Estimates, from a fitted model

Columns: ML-estimated room-temperature thermal conductivity [W/mK]; ML-estimated Debye θ [K]
V2Co2S7 is 3.74, 353
ErCo3(BS3)4 is 2.40, 351
Sr1.99La0.01Nb2O7 is 1.35, 426
AsFeSe3 is 3.13, 202
ScYbSi2O7 (No. 12) is 5.1, 555
SrGeS3 is 1.20, 270
Cu0.99La0.01Br is 0.99, 161
AlCo2Sb is 21.9, 384